Rough figures, taken from calculations and perturbed at random

Crystal  System  Theory  Transition level below conduction band (0/-1) [eV]
monoclinic HfO2  Lu_Hf-Ti_Hf pair  approximate HSE06  4.53